Crystal; Space group; Method; Average interband dielectric loss factor ε″ over the 800–2500 nm band
GaSn2Ge2Sb; P63/mmc; ML-r2SCAN+rVV10; 23.1
trigonal Ca₂Sc₈Zn₉NiPd₄; P3̄m1; ML-r2SCAN; 41.6
orthorhombic Sr₂CuGe₃; Fmmm; ML-r2SCAN; 14.2
cubic Ti₂MnCu; Fm3̄m; ML-r2SCAN; 31.7
orthorhombic Li₄Fe₂MoOsO₁₂; Pmm2; ML-r2SCAN+U; 4.6
orthorhombic Sr₃Au₄Ag₂; Fmmm; ML-r2SCAN; 15.5
orthorhombic MgNiSi; Pnma; ML-r2SCAN; 37.1
orthorhombic Pd₃Au₄In₂; Amm2; ML-r2SCAN; 30.1